Learned estimates of DFT results (not calculations)

We ran ML-DFT (r2SCAN) on Ba3CdGeN4 (Pnna) and found that its total infrared intensity is 8962 km/mol. When Mg2Ac3MoS8 (Pmmm) is calculated with ML-DFT (r2SCAN), the volume is 23.8 Å³ per atom.